Estimates for ideal, clean interfaces

BaHI(001) deposited on FeF$_{2}$(110) by ML-r2SCAN+rVV10 => work of separation 0.69 J/m²
Tl2PtCl6 (111) [Fm-3m] with a Ru (0001) [P6_3/mmc] overlayer by ML-r2SCAN+rVV10 (remark: this method failed a lab check: work of separation) => work of separation 1.06 J/m²
film of Ba(110) on TaN-terminated tungsten carbide-type TaN(10−11) by ML-r2SCAN+rVV10 (remark: this method has passed no lab check, and failed one on pairs that react) => work of separation 2.14 J/m²
HfSi(210) deposited on WSi$_{2}$(001) by ML-r2SCAN+rVV10 => work of separation 2.76 J/m²
TiTc(110) deposited on FePd(001) by ML-r2SCAN+rVV10 => work of separation 5.09 J/m²
TaB$_{2}$(10-11) deposited on t-ZrO$_{2}$(100) by ML-r2SCAN+rVV10 (remark: this method failed a lab check: work of separation) => work of separation 1.6 J/m²
P63/mmc Mo2GaC(0001) on Im-3m K(100) by ML-r2SCAN+rVV10 => work of separation 1.14 J/m²
Im-3m Na(110) on Fm-3m Li3Sb(110) by ML-r2SCAN+rVV10 (remark: this method failed a lab check: work of separation) => work of separation 0.59 J/m²
Ta$_{3}$Al$_{2}$C(100) deposited on CaO(100) by ML-r2SCAN+rVV10 (remark: this method failed a lab check: work of separation) => work of separation 1.6 J/m²
Im-3m Li(100) on Fm-3m Pb(111) by ML-r2SCAN+rVV10 => work of separation 1.27 J/m²
SbI$_{3}$(0001) deposited on PbS(111) by ML-r2SCAN+rVV10 => work of separation 0.25 J/m²
Fd-3m ZnGa2O4(100) on I4/mmm Ba2ZnN2(001) by ML-r2SCAN+rVV10 => work of separation 1.89 J/m²
ThS$_{2}$(001) deposited on PbS(100) by ML-r2SCAN+rVV10 => work of separation 0.71 J/m²
Bi$_{2}$Ir$_{2}$O$_{7}$(100) deposited on WSi$_{2}$(001) by ML-r2SCAN+rVV10 => work of separation 2.83 J/m²
Pnma Ru2Si(100) on P63/mmc CrSb(10-10) by ML-r2SCAN+rVV10 => work of separation 3.43 J/m²
Pd(100) deposited on Y$_{5}$Ge$_{3}$(10-10) by ML-r2SCAN+rVV10 => work of separation 4.19 J/m²